# Properties predicted by machine learning for real and hypothetical materials (not calculations)

When the CaₓPb₁₋ₓZrO₃ (x = 0.5)/Ba₀.₅Sr₀.₅Zr₀.₇₅Hf₀.₂₅O₃ heterojunction grown on GdScO₃(001) is calculated with an ML model of a dielectric-dependent hybrid + spin-orbit coupling (remark: this method failed a lab check), the electron barrier from the first layer into the second is -0.3 eV.
When the SrHfₓTi₁₋ₓO₃ (x = 0.5)/SrZrₓGe₁₋ₓO₃ (x = 0.25) heterojunction grown on NaNbO₃(001) is calculated with an ML model of a dielectric-dependent hybrid + spin-orbit coupling (remark: this method failed a lab check), the electron barrier from the first layer into the second is 0.2 eV.
When the β-Ga₂O₃/β-(AlₓGa₁₋ₓ)₂O₃ (x = 0.75) heterojunction grown on β-Ga₂O₃(001) is calculated with an ML model of a dielectric-dependent hybrid + spin-orbit coupling (remark: this method failed a lab check), the electron barrier from the first layer into the second is 1.3 eV.
We ran an ML model of a dielectric-dependent hybrid + spin-orbit coupling on the β-(AlₓGa₁₋ₓ)₂O₃ (x = 0.375)/β-AlₓIn₁₋ₓGaO₃ (x = 0.75) heterojunction grown on β-Al₀.₇₅In₀.₂₅GaO₃(010) (remark: this method failed a lab check) and found that its electron barrier from the first layer into the second is -0.3 eV.